compound  space group  system  theory  remark  result
Na3LaO3  P-31m, no. 162  -  ML-r2SCAN+rVV10, without spin-orbit coupling, averaged at 300 K, over all directions  -  ⟨mh*⟩ 5.2 m_0
LiH2CNO3  P-3m1, no. 164  -  ML-r2SCAN+rVV10  -  hole effective mass 6.5 m_0
bilayer Na2MgSe2O6(H2O)2  -  -  ML-r2SCAN+rVV10  this method failed a lab check  interlayer separation energy 0.363 J/m^2
K2Se  Pnma, no. 62  -  ML-r2SCAN+rVV10  -  modulus of elasticity in shear 8.4 GPa
Sr2Cu3Ge5  Fmm2, no. 42  -  ML-DFT-r2SCAN  -  ωp 3.61 eV
W2MoTe2Se4  P-6m2, no. 187  -  ML-DFT-HSE06  -  high-frequency dielectric constant 12.4
a-B–Al–Si–O (19.4 at.% B, 17.8 at.% Al, 2.4 at.% Si and 60.5 at.% O)  -  -  ML-r2SCAN with HSE06's shift  a learned potential made the glass; this method failed a lab check  estimated E_Tauc 6.83 eV
La6GeBi  Fm-3m  -  ML-DFT-r2SCAN  -  modulus of elasticity in shear 21.3 GPa
Tl3VPb2O6  P3m1, no. 156  -  ML-DFT-r2SCAN  -  isotropic average of the lattice thermal conductivity tensor at room temperature without isotopic disorder (phonon Boltzmann equation, r2SCAN meta-GGA) 0.97 W/m·K
Fm-3m ThGe(100) on Im-3 IrP3(100)  -  -  ML-r2SCAN+rVV10  this method failed a lab check  work of interfacial separation 2.06 J/m^2
LaCu9Ge4  I4/mcm  -  ML-DFT-r2SCAN  -  estimated band gap Eg 0.00 eV
Mn7Ni7P12O48(-231)  P1, no. 1  -  ML-r2SCAN+U  -  surface energy σ 0.81 J/m^2
Mg2PdIr  P4/mmm, no. 123  -  ML-DFT-r2SCAN  -  bulk elastic modulus 129 GPa
ZrTi2O5(110)  Cmc21, no. 36  -  ML-r2SCAN+U+rVV10  -  surface energy σ 1.29 J/m^2
FeAsO4  Cmcm  -  ML-DFT-HSE06  -  high-frequency dielectric constant 3.96
Gd3CoO2S3  Pnma, no. 62  -  ML-DFT-r2SCAN  -  total (electronic + ionic) dielectric constant 20.1
Ca2Pd4AgAs3  P-4m2, no. 115  -  ML-DFT-r2SCAN  -  estimated band gap Eg 0.00 eV
KHSi2O5  Pnma, no. 62  -  ML-DFT-r2SCAN  -  estimated band gap Eg 5.66 eV
ScTa4Cu7O20  Amm2, no. 38  -  ML-PBEsol+U  -  total (electronic + ionic) dielectric constant 31.9
MoGa5  I4/mcm  -  ML-r2SCAN+rVV10  -  ΔEf -0.09 eV per atom
ZnBeS2  Pmc21  -  ML-r2SCAN, averaged at 300 K, over all directions  -  ⟨mh*⟩ 0.80 m_0
MgNb4O10  P1  -  ML-DFT-r2SCAN  -  bulk elastic modulus 170 GPa
U3N2  R-3m, no. 166  -  ML-DFT-r2SCAN  -  resistivity ρ at 300 K 36.3 μΩ cm
amorphous Sb20Ge6Si6Se68  -  -  ML-r2SCAN+D3  a learned potential made the glass  estimated band gap excluding tail states 1.54 eV
CuPd(110) bonded to BeO(10−10)  -  -  ML-r2SCAN+rVV10 with HSE06 band edges  -  Schottky barrier Φn 5.64 eV
Fm-3m RbF(100) on Cmcm KCuO2(010), fit 2  -  -  ML-r2SCAN+rVV10 with HSE06 band edges  -  Ev(RbF) - Ev(KCuO2) -2.46 eV
YNbO4  P2/c, no. 13  O vacancy defect  ML-DD-RSH-CAM  further charges may be stable  acceptor ionization energy (0/-1) 5.19 eV
VPt3/AlGaAs2(110) Schottky contact  -  -  ML-DFT-r2SCAN  -  interface energy 0.32 J/m^2
a-Si–Sc–Sr–O–N (23 at.% Si, 12.3 at.% Sc, 5.7 at.% Sr, 36.6 at.% O and 22.4 at.% N)  -  -  ML-DFT-r2SCAN  a learned potential made the glass  estimated E_gap (incl. tail states) 3.18 eV
amorphous S79Zr16Sc5 oxide  -  -  an ML model of a learned potential  -  mass density 3.19 g/cm³
CaHf2O5(120)  Pnma, no. 62  -  ML-DFT-PBEsol  -  surface energy σ 0.95 J/m^2
SrTi2O5  C2  -  ML-r2SCAN+rVV10  -  modulus of elasticity in shear 68 GPa